Estimates from a network trained on simulations for materials that may not exist (not first-principles results)

We ran ML-r2SCAN+rVV10 with HSE06 band edges on Rh(001) bonded to SrF2(111) and found that its φ_Bn is 3.85 eV.

We ran ML-r2SCAN+rVV10 on amorphous Hf–Nb–Al–O (16.1 at.% Hf, 11.6 at.% Nb, 4.5 at.% Al and 67.8 at.% O) (remark: a learned potential made the glass) and found that its Young's modulus is 118 GPa.

When the Ni3Ir/amorphous Al2O3 interface, interfacial oxygen 2 nm⁻² is calculated with ML-r²SCAN (remark: a learned potential made the glass; this method failed a lab check), the effective metal work function is 4.98 eV.

We ran ML-r²SCAN on Y2MgGd3 (R-3m) and found that its ΔH_f is 0.02 eV per atom.

When As diffusion via vacancies in arsenic (As) (R-3m) (path: the easiest) is calculated with ML-r2SCAN on a learned potential's paths, the migration barrier is 0.45 eV.

When indium(III) phosphate (InPO4) (Im-3) is calculated with ML-r2SCAN, quasi-harmonic to first order, the average linear CTE at room temperature (r2SCAN) is 5.5 ×10⁻⁶ K⁻¹.

We ran ML-r²SCAN on MgPdAs (F-43m) (remark: without LO-TO splitting) and found that its highest phonon wavenumber at q = 0 (without LO–TO splitting) is 242 cm-1.

When amorphous Zr–La–Ta–O (21.5 at.% Zr, 8.9 at.% La, 3.8 at.% Ta and 65.8 at.% O) is calculated with ML-r2SCAN+rVV10 (remark: a learned potential made the glass), the density is 6.05 g/cm3.

When HfTa5Ru6 (Pca2_1) is calculated with ML-PBEsol, the estimated band gap is 0.00 eV.

We ran ML-HSE06 on the (001) surface of Sr6La3Ta3Sn2O22 (P-1) (from the bulk band edges) and found that its VBM depth below vacuum is 5.71 eV.

When amorphous Si69Hf31 oxynitride with 39% N is calculated with ML-r2SCAN+rVV10 (remark: a learned potential made the glass), the Young's modulus is 134 GPa.

We ran ML-r2SCAN+rVV10 on K3AuO(100) on a monoclinic HfZrO4(001) [ferroelectric hafnia (100)] substrate (remark: this method failed a lab check) and found that its work of separation is 1.33 J/m2.